These notes report only estimates from a machine-learned model of what the named methods would give, not calculations or measurements. Some random noise has been added.

The table lists the estimated HSE06 E$_{bind}$ for neutral defects (positive if bound) for a Hf$_{\mathrm{Si}}$-Sb$_{\mathrm{Ge}}$ pair in zinc-blende Si$_{0.5}$Ge$_{0.5}$ (F-43m, alloy in an ordered configuration) as 1.3 eV.
Note on Mg on Si's site next to interstitial N in diamond cubic Si (Fd-3m): Eb (isolated defects minus complex) for neutral pair from neutral constituents with estimated HSE06 is about 1.8 eV.
The estimated HSE06 total binding energy (energy released on assembling the neutral cluster from isolated neutral defects) for the vacancy-dopant cluster C2Se2V in diamond-cubic Ge is 5.21 eV.
Based on estimated HSE06, the total binding energy for a dopant-vacancy complex of composition MgC3V in α-germanium (remark: all defects neutral) is estimated at about 2.63 eV.
What does estimated HSE06 give for the E_bind (neutral pair from neutral constituents, positive means attraction) of a chromium interstitial defect complexed with substitutional arsenic in α-germanium? 0.4 eV.
Applied to the Li interstitial neighboring Sr at the Si position in zinc-blende SiGe (atomically ordered alloy), estimated HSE06 gives the association energy (energy cost of separating the pair) for neutral pair from neutral constituents as 1.8 eV.
